ML-r²SCAN+rVV10 predicts that La₄Ag₃Sb₈ (space group P4/m, no. 83) has a predicted energy gap of 0.0 eV.